Estimates, from a fitted model

# ML-estimated forbidden gap [eV]
Ag3Bi6S10I: 0.84
Cd0.7Hg0.3S0.5Se0.5: 1.33
Sr2YP0.97N0.03O6: 5.88
Rh2Se3: 0.53
ZnIn2Te0.37Se3.63: 1.78
InSb0.45P0.55: 0.58
Cu1.8Ni0.2O: 2.41
K2TiAgF6: 3.06
Eu0.98Sr0.02ErCuS3: 1.94
Al1.6Ga0.4O3: 7.46
YbCu0.92Ag0.08W2O8: 2.74
S9Ni2P4: 1.63
Na2CaGeO4: 4.75
Ga2Zr0.98Hf0.02S5: 2.14
SmAlBi3P5O20: 4.46
SrTeCO5: 4.28
SnP2H16C6Cl0.8Br1.2: 4.12
Cs2VCuS4: 1.80
TeAs2Se4: 1.42
RbZn2CaBr2O3: 5.17
KNi2BCl2O3: 3.67
CsSnAuO3: 2.64
Tl0.9Cs0.1AlCl4: 5.41
AgInSeS (Cc, monoclinic): 1.58
Rb2Mo3Se7Br10: 1.66
AsPPt0.66Ag0.34: 0.43
Mg2FeSbSe5: 0.96
CuGa0.2Al0.8O2: 3.20
Gd(GaSe2)3: 2.16
Rb1.98Cs0.02PdBr3Cl3: 1.64
Cs2Sn3(SbO5)2: 3.30
Mn0.8Mg0.2H2IO5: 2.63